ML-HSE06 hybrid DFT predicts that monoclinic Ag4Na4ClF15 (space group #8) has a predicted E_gap of 2.68 eV.

ML-r2SCAN meta-GGA gives Pt2Sn3 on InAlAs2(001) an interfacial energy of 0.76 J m⁻².

ML-RPBE predicts that a (111) slab of orthorhombic Mn3S4 (space group #65) has an E_ads(C) from RPBE of 3.73 eV.

an ML model of a learned potential predicts that amorphous Te50Tb31Al19 oxynitride with 15% N has a density (d) of 5.04 g/cm3.

ML-r2SCAN+rVV10 gives a neutral vacant In site (Va_In) in rhombohedral Bi6SnIn8 (space group #148) (indium-rich environment) a formation enthalpy of 0.32 eV.

ML-r2SCAN meta-GGA gives a largely disordered Al3Ir gate on a-HfO2 (remark: a learned potential made the glass) a rigid work of separation of 2.64 J m⁻².

ML-r2SCAN meta-GGA predicts that a (331) slab of cubic CrBaNaH6 (space group #216) has a surface energy per unit area of 0.48 J m⁻².

ML-r2SCAN meta-GGA gives a (001) slab of orthorhombic PtO2 (space group #63) a VBM depth below vacuum of 6.86 eV.